Estimates, from a fitted model

# ML-estimated lattice thermal conductivity [W/(m K)]; ML-estimated average atomic volume [Å³/atom]; ML-estimated Debye temperature θ_D [K]
CrGeSe₃ = 3.65 22.2 230
PtRuSb₆ = 2.15 24.6 240
GeFeS₃ (R3̄, #148) = 4.84 19.50 280
LaAlRu2 = 5.1 18.49 250
Ba₃InSb₃ (P2₁/c, #14) = 0.71 38.4 170
Ni2HgSnTe4 = 1.04 25.1 170
AlAs₀.₁P₀.₉ = 36.1 20.6 510
Pb₀.₇₉Sn₀.₂₁S = 0.72 25.8 200
LaAg₀.₈₉Au₀.₁₁Sb₂ = 1.95 26.2 250
MgCuGe = 3.41 16.48 360
Tl₂SiS₃ = 0.66 26.2 150
CdAl₄Sb₄Se (R3m, #160) = 7.4 28.6 260
NbMgSn = 4.04 20.3 310
P₃Pt₅ = 5.3 15.04 230
Er₄Ru₂In₀.₉₈P₀.₄Ge₃.₆ = 2.42 19.64 270
FeSb₂Te₀.₃S₀.₇ = 2.13 21.5 270
GeIrPt2 = 2.03 14.58 220
VTeCo₂ = 7.9 14.10 280
CoSb₆Pd = 2.43 24.1 240
AlZnInSe₄ = 4.31 25.4 240
Bi₃O₂S = 0.86 20.2 190
Y₀.₈₁₈₈Ga₀.₀₇₁₂Fe₄As₁₂.₀₂ = 3.15 16.72 420
InP₀.₉₈Bi₀.₀₂ = 32.4 25.5 290
LuNiAs = 5.8 17.09 310
GdPt₀.₅₀₄Ni₀.₂₁₆Bi₁.₉₁ = 1.21 25.8 170
SBe2Sb2 = 16.4 20.4 360
LuNi₀.₈Co₀.₂Sb = 3.81 20.2 310
YbSb₂Pt₂ (P3̄m1, #164) = 1.99 21.3 180
Ta₀.₄Nb₀.₄CoSb = 3.20 17.85 350
NaSnAsS₅ = 1.08 24.3 220
TbSrIr (Pnma, #62) = 2.86 27.0 170
Hf₀.₁Zr₀.₉Se₂ = 3.46 25.1 220